# ML estimates for possibly hypothetical materials (not simulated directly)

When Ca₃Mg₁₆InB₄ (Pmma) is calculated with ML-DFT (r2SCAN), the plasma energy is 3.35 eV.
When Sr₂Cr₄GaSn₃ (P-4m2) is calculated with ML-DFT (r2SCAN), the plasma energy is 2.58 eV.
When Y₂TaC₂ (C2/c) is calculated with ML-DFT (r2SCAN), the plasma energy is 2.69 eV.
We ran ML-r2SCAN, from the Fermi surface on TiTa₃C₄ (P4/nmm) and found that its ⟨ωp⟩ is 6.85 eV.
When Cu4AgIn (C2/m) is calculated with ML-DFT (r2SCAN), the plasma energy is 8.01 eV.
We ran ML-DFT (r2SCAN) on La₂Sc₂Ge₂O (I4/mmm) and found that its plasma energy is 2.08 eV.
We ran ML-DFT (r2SCAN) on Ga₂Cu₁₇ (R-3m) and found that its plasma energy is 6.80 eV.
When Sc4AuMg5 (C2/m) is calculated with ML-DFT (r2SCAN), the plasma energy is 2.88 eV.
When Ca₈Nb₂Ir₂Pd₅Ru₂ (P2/m) is calculated with ML-DFT (r2SCAN), the plasma energy is 2.88 eV.
We ran ML-DFT (r2SCAN) on Sr2Pd3AgZn4 (C2/m) and found that its plasma energy is 4.54 eV.
We ran ML-DFT (r2SCAN) on Ti₂Mo₂Ni (I4/mmm) and found that its plasma energy is 4.19 eV.
We ran ML-DFT (r2SCAN) on La₃Sc₅ (Cmmm) and found that its plasma energy is 2.64 eV.
When Li8Ba7Si10 (Cmmm) is calculated with ML-DFT (r2SCAN), the plasma energy is 1.62 eV.
When Zr₅PtPb₂ (I4/mcm) is calculated with ML-DFT (r2SCAN), the plasma energy is 2.34 eV.
When anticotunnite magnesium germanide is calculated with ML-DFT (r2SCAN), the plasma energy is 2.25 eV.
When Sn3Ga4Al7 (C2/m) is calculated with ML-DFT (r2SCAN), the plasma energy is 6.77 eV.
We ran ML-DFT (r2SCAN) on BiNiZn (Pnma) and found that its plasma energy is 4.53 eV.
When Zr₃SiF (Cmcm) is calculated with ML-DFT (r2SCAN), the plasma energy is 3.06 eV.
When K₂Sc₆Te₉ (C2/m) is calculated with ML-r2SCAN+rVV10, the plasma energy is 2.04 eV.
We ran ML-DFT (r2SCAN) on TiIr6Ga5 (Immm) and found that its plasma energy is 4.06 eV.
When Sc₅Sb₃ (P6₃/mcm) is calculated with ML-r2SCAN+rVV10, the plasma energy is 2.39 eV.
We ran ML-DFT (r2SCAN) on V₂NiPd (I4/mmm) and found that its plasma energy is 4.77 eV.
When Sc₂Pt₅Al (Pbam) is calculated with ML-DFT (r2SCAN), the plasma energy is 2.95 eV.
We ran ML-DFT (r2SCAN) on Sr₄Ni₄Ge₃ (Cmcm) and found that its plasma energy is 2.36 eV.
When LaZrTa₂Rh₄ (P4/mmm) is calculated with ML-DFT (r2SCAN), the plasma energy is 4.30 eV.
When Mg₁₀AlZn₆Ag₁₀Pt (Pmn2₁) is calculated with ML-DFT (r2SCAN), the plasma energy is 5.98 eV.
When Al4CoNi3Ge4 (R-3m) is calculated with ML-DFT (r2SCAN), the plasma energy is 5.11 eV.
We ran ML-DFT (r2SCAN) on BaSr₄Ca₈ (C2/m) and found that its plasma energy is 2.18 eV.
When Y₂MgRh₄Bi₃ (P-4m2) is calculated with ML-DFT (r2SCAN), the plasma energy is 3.20 eV.
We ran ML-DFT (r2SCAN) on CuGe₃ (R-3m) and found that its plasma energy is 7.03 eV.
When Y₅Bi₄Te (P4/n) is calculated with ML-r2SCAN+rVV10, the plasma energy is 2.97 eV.
When Mo₅OsGaSi (P4mm) is calculated with ML-DFT (r2SCAN), the plasma energy is 4.10 eV.